Estimates, from a fitted model

Columns: ML-estimated band gap [electron volts]; ML-estimated atomic volume [Å³]; ML-estimated thermal conductivity [W/(m K)]; ML-estimated formation enthalpy [eV/at.]
GeBr1.98Cl0.02 is 3.2 30.0 1.02 -0.63
Na7.97TiAs4Pt0.03 is 0.79 25.1 1.36 -0.64
Sn0.83Ge0.17Ag2HgSe4 is 0.71 27.0 0.471 -0.25
CsNaMo3O10 is 3.4 16.10 1.77 -2.1
TlAl0.94Fe0.06Mo2O8 is 3.0 16.38 2.12 -2.1
CsYTe2.96Ti0.04O8 is 3.4 17.74 1.04 -1.9
K0.8Rb0.2GaI4 is 3.0 43.0 0.485 -1.0
Rb2TiAg2Se4 is 1.9 28.5 0.55 -1.0
Pr2SO6 is 6.0 13.26 2.78 -3.0
ordered MgS0.25Se0.75 is 4.5 20.1 2.96 -1.6
Nd1.36Ga0.64O3 is 4.9 15.41 3.81 -3.3
Ag2Al2SiS6 is 3.4 21.0 0.65 -0.9
Zn2.73Al0.036In0.144N2 is 1.6 11.94 6.1 -0.17
K3EuF6 is 4.7 18.89 2.06 -3.5
Rb3SmBr6 is 4.8 40.3 0.62 -2.1
Na0.97Li0.03I is 5.7 33.7 1.20 -1.5